Estimates, from a fitted model

Columns: ML-estimated C11 [GPa]; ML-estimated shear modulus [GPa]; ML-estimated linear expansion coefficient [10⁻⁶/K]; ML-estimated coefficient of thermal conductivity [W/(m K)]
P3IrPd7: 225 36.3 12.7 10
CrCo2: 330 119 11.2 31
Rb0.19Na0.81NbO3: 230 54 10.1 2.1
GeC: 399 164 3.4 536
Cs0.9Rb0.1YbSe2: 66 18.8 20.2 1.1
Fe0.05Ni0.95: 257 84 12.7 110
Fe0.53Mn0.47: 176 78 12.8 21
PtIr2Al18Hf6Tb4: 212 75 10.4 14
Mn0.98Pb0.0005Mg0.0095Ca0.01SiO3: 183 54 9.8 2.8
SnCd2: 67 16.3 21.5 38
MnBrF: 73 17.0 18.3 2.3
PrSbRh3: 213 50 11.1 13
Ag0.95B1.97Rh0.05: 315 83 9.7 29
Ca0.25Y0.75F2.36: 160 40.0 15.0 7.3
V2Ca4BaSe8S2: 58 15.9 15.8 0.74
YbSnGeS2: 94 27.7 13.7 3.4